Machine-learning estimates, not calculations

We ran ML-predicted hybrid DFT (HSE06) on a defect pair of substitutional C on the Hf site and substitutional Mn on the Hf site in monoclinic hafnium oxide in P2_1/c and found that its binding energy (positive if they attract) (between neutral defects) is 0.59 eV.